Machine-learning estimates, not calculations

ML-estimated HSE06 gives the nearest-neighbour configuration of Ga substituting for Al and substitutional Li on the Al site in θ-Al2O3 a reaction energy gain for Ga_Al(0) + Li_Al(-1) → Ga_Al–Li_Al(-1) of -0.02 eV.